## interface of β-AlInxGa1−xO3 (x = 0.5) with β-AlxIn1−xGaO3 (x = 0.5), coherently strained to (001)-oriented β-Ga2O3
an ML model of a dielectric-dependent hybrid + SOC results
remark: this method failed a lab check
valence band lineup (β-AlIn0.5Ga0.5O3 measured from β-Al0.5In0.5GaO3): -0.21 eV

## Al3 O14 Sb1 Sr3 Ti2 [P321]
ML-DFT (r2SCAN) results
electron effective mass: 3.5 m_0

## Ir [Fm-3m], dilute Ru impurity
ML-DFT (r2SCAN) results
solution energy E_sol (elemental solute reference): -0.16 eV

## strontium aluminum bismuth oxide Sr3AlBiO10 [R3c]
ML-DFT (r2SCAN) results
static ε_r: 15.1

## Cd(0001)/C54-type TiSi2(001)
ML-r²SCAN+rVV10 results
remark: this method failed a lab check
W_sep: 1.42 J m⁻²

## tetragonal CuAlS2(110) on top of orthorhombic GeS(100)
ML-r²SCAN+rVV10 with HSE06 band edges results
valence band lineup (CuAlS2 measured from GeS): -0.39 eV

## amorphous SmTaO4 on monolayer WS2
ML-r²SCAN with hybrid band edges results
remark: a learned potential made the glass; this method failed a lab check; 4f levels left out
conduction band lineup (SmTaO4 measured from WS2): 1.92 eV

## CuPd(110) on Si3N4(10−10) (β-silicon nitride structure)
ML-r²SCAN+rVV10 with HSE06 band edges results
n-SBH: 3.90 eV

## a-Si0.45Al0.43Sr0.12O1.03N0.42
ML-DFT (r2SCAN) results
remark: a learned potential made the glass
estimated band gap including tail states: 3.42 eV

## Sr2HfO4 [I4/mmm]
ML-r²SCAN, quasi-harmonic to first order results
mean linear thermal expansion coefficient at 300 K from r2SCAN: 9.8 ppm/K

## ScAu/InAlP2(001) stack
ML-DFT (r2SCAN) results
energy per unit interface area: -0.24 J m⁻²

## KTlY2Hg2Te6 [Pmmn], K vacancy
ML-hybrid DFT (HSE06) results
remark: further charges may be stable
acceptor ionization energy (0/−1): 0.00 eV

## InGaAs2 [I-42d], Ga and In on each other's sites, charge: 0
ML-r²SCAN+rVV10 results
formation energy of a close antisite pair: 0.07 eV

## largely disordered LuBa/amorphous HfO2 interface
ML-DFT (r2SCAN) results
remark: a learned potential made the glass; this method failed a lab check
effective work function (EWF): 3.26 eV

## amorphous As75Sr25 oxynitride with 8% N
an ML model of a learned potential results
mass per unit volume: 4.00 g/cm³

## indium phosphide InP [F-43m], Fe_In
ML-DD-RSH-CAM results
remark: further charges may be stable
E(+1/0) - E_VBM: 0.01 eV

## a-Al2O3–SiO2–SrO (52.7 mol% Al2O3, 35.1 mol% SiO2, 12.2 mol% SrO)
ML-DFT (r2SCAN) results
remark: a learned potential made the glass
static dielectric constant: 7.6

## calcium scandium silicide CaScSi2 [Amm2]
ML-DFT (r2SCAN) results
B_0: 76 GPa

## Ag1 Cr1 Li2 S5 Sb1 [P321], at 300 kelvin
ML-DFT (r2SCAN) results
isotopically pure κ_ph: 1.33 W/mK

## GaAs0.6875P0.3125/GaSb on GaAs(001)
ML-HSE06 + SOC results
remark: this method failed a lab check
valence band lineup (GaAs0.6875P0.3125 measured from GaSb): -1.20 eV

## Al1 Li1 O7 P2 [P21/c], (100)-oriented surface, from the bulk band edges
ML-DFT (r2SCAN) results
valence band maximum below the vacuum level: 8.67 eV

## gallium rhodium boride GaRh4B4 [P42/n]
ML-DFT (r2SCAN) results
ΔE_f: -0.30 eV/atom

## Mg2Si2As3N [C2], Ir on As's site, in the growth that favours it most
ML-r²SCAN with HSE06 band edges results
remark: further charges may be stable
formation energy with the Fermi level at midgap: 3.19 eV

## cubic Ni3Ge(100)/cubic ZnS(100) Schottky contact
ML-r²SCAN+rVV10 with HSE06 band edges results
remark: this method failed a lab check
n-SBH: 1.85 eV

## intermetallic ZrLa3Au4 [P4/mmm]
ML-DFT (r2SCAN) results
modulus of rigidity: 20.9 GPa

## a-Ga17Si14Sb31Se38 (at.%)
ML-hybrid DFT (HSE06) results
remark: a learned potential made the glass
estimated band gap (tail states excluded): 1.69 eV

## a-SnO2–P2O5–SiO2–HfO2 (46.1 mol% SnO2, 21.2 mol% P2O5, 20.6 mol% SiO2, 12.1 mol% HfO2)
ML-r²SCAN+rVV10 results
remark: a learned potential made the glass
density (d): 4.42 g/cm³

## amorphous Ta0.9Ge0.1O2.45 on 4H-SiC
ML-r²SCAN with hybrid band edges results
remark: a learned potential made the glass; this method failed a lab check
conduction band lineup (Ta0.9Ge0.1O2.45 measured from 4H-SiC): 0.42 eV

## rubidium radium arsenide RbRaAs [P63/mmc], one rubidium and one radium atom with their lattice sites swapped, charge: 0
ML-DFT (r2SCAN) results
formation energy of a close antisite pair: 0.48 eV

## bilayer FeOCl
ML-r²SCAN+rVV10 results
remark: this method failed a lab check
work of separation W_sep: 0.222 J m⁻²

## Ca75Ta9P16 amorphous alloy (at.%)
ML-DFT (r2SCAN) results
remark: a learned potential made the glass
energy of formation ΔE_f: -0.22 eV/atom

## YB12 on 3C-SiC(001)
ML-DFT (r2SCAN) results
energy per unit interface area: 2.07 J m⁻²